Machine-learning estimates for materials that may not exist:

[ML-r2SCAN+rVV10] F2LaO4Re (space group P2_1/c) (remark: without LO-TO splitting): highest optical phonon frequency at Γ = 1005 cm^-1
[ML-r2SCAN meta-GGA] CuO6Pd2Sb (space group I4/mmm) (remark: without LO-TO splitting): highest optical phonon frequency at Γ = 691 cm^-1
[ML-r2SCAN+rVV10] AgAlMg2Te4 (space group I-42m) (remark: without LO-TO splitting): highest optical phonon frequency at Γ = 315 cm^-1
[ML-r2SCAN meta-GGA] BaGe3O12W4 (space group Im-3) (remark: without LO-TO splitting): highest optical phonon frequency at Γ = 760 cm^-1
[ML-r2SCAN meta-GGA] CuGeS7Sc3 (space group P6_3) (remark: without LO-TO splitting): highest optical phonon frequency at Γ = 425 cm^-1
[ML-r2SCAN meta-GGA] BiF7Zr (space group P2_1) (remark: without LO-TO splitting): highest optical phonon frequency at Γ = 621 cm^-1
[ML-r2SCAN meta-GGA] Cs3H6K2Rb (space group C2/m) (remark: without LO-TO splitting): highest optical phonon frequency at Γ = 821 cm^-1
[ML-r2SCAN+U] B2CoO6Y (space group P2_1/c) (remark: without LO-TO splitting): highest optical phonon frequency at Γ = 1302 cm^-1
[ML-r2SCAN+rVV10] ZnCd3Se2S2 (space group I-42d) (remark: without LO-TO splitting): highest optical phonon frequency at Γ = 291 cm^-1
[ML-r2SCAN meta-GGA] HfCr4Te4AuSe4 (space group I4/mmm) (remark: without LO-TO splitting): highest optical phonon frequency at Γ = 248 cm^-1
[ML-r2SCAN meta-GGA] B2Ta2Ti (space group P4/mbm) (remark: without LO-TO splitting): highest optical phonon frequency at Γ = 639 cm^-1
[ML-r2SCAN meta-GGA] LiCuTe (space group P4/nmm) (remark: without LO-TO splitting): highest optical phonon frequency at Γ = 298 cm^-1
[ML-r2SCAN+rVV10] RbLuO2 (space group Cmc21) (remark: without LO-TO splitting): highest optical phonon frequency at Γ = 591 cm^-1
[ML-r2SCAN+rVV10] I2Pr2Sn (space group P-3m1) (remark: without LO-TO splitting): highest optical phonon frequency at Γ = 158 cm^-1
[ML-r2SCAN meta-GGA] FeGa5 (space group P6_322) (remark: without LO-TO splitting): highest optical phonon frequency at Γ = 274 cm^-1
[ML-r2SCAN+rVV10] PdPt4S5 (space group Cccm) (remark: without LO-TO splitting): highest optical phonon frequency at Γ = 472 cm^-1
[ML-r2SCANh] Ca2O6ScTa (space group C2/m) (remark: without LO-TO splitting): highest optical phonon frequency at Γ = 835 cm^-1
[ML-r2SCAN+U] Ba2CoO6Ta (space group P2_1) (remark: without LO-TO splitting): highest optical phonon frequency at Γ = 810 cm^-1
[ML-r2SCAN meta-GGA] CaNi2 (space group Fd-3m) (remark: without LO-TO splitting): highest optical phonon frequency at Γ = 265 cm^-1
[ML-r2SCAN meta-GGA] Ba12O36Si5Th6Ti (space group C2/m) (remark: without LO-TO splitting): highest optical phonon frequency at Γ = 968 cm^-1
[ML-r2SCAN meta-GGA] B2O3Y (space group P6/mmm) (remark: without LO-TO splitting): highest optical phonon frequency at Γ = 1387 cm^-1
[ML-r2SCAN+rVV10] Ag9GaSe6 (space group P213) (remark: without LO-TO splitting): highest optical phonon frequency at Γ = 245 cm^-1
[ML-r2SCANh] Al5NaO12Ti2 (space group Pbam) (remark: without LO-TO splitting): highest optical phonon frequency at Γ = 940 cm^-1
[ML-r2SCAN+U] Ba3O9W2Zn (space group C2) (remark: without LO-TO splitting): highest optical phonon frequency at Γ = 803 cm^-1
[ML-r2SCAN+U+rVV10] MnNbO4 (space group C2/m) (remark: without LO-TO splitting): highest optical phonon frequency at Γ = 908 cm^-1
[ML-r2SCAN+rVV10] ClH2O2Tm (space group P2_1/m) (remark: without LO-TO splitting): highest optical phonon frequency at Γ = 3725 cm^-1
[ML-r2SCANh] Al2BaO4 (space group P6_3) (remark: without LO-TO splitting): highest optical phonon frequency at Γ = 949 cm^-1
[ML-r2SCAN meta-GGA] IrZr (space group Cmcm) (remark: without LO-TO splitting): highest optical phonon frequency at Γ = 208 cm^-1
[ML-r2SCAN meta-GGA] Li5MgSbO6 (space group P-31c) (remark: without LO-TO splitting): highest optical phonon frequency at Γ = 704 cm^-1
[ML-r2SCAN meta-GGA] Na14Hf3P2N2O15 (space group C2/m) (remark: without LO-TO splitting): highest optical phonon frequency at Γ = 1060 cm^-1
[ML-r2SCAN meta-GGA] Br3OTa (space group P4_2/mnm) (remark: without LO-TO splitting): highest optical phonon frequency at Γ = 592 cm^-1
[ML-r2SCAN+U] MnNb4O14SbTi2 (space group C2/m) (remark: without LO-TO splitting): highest optical phonon frequency at Γ = 798 cm^-1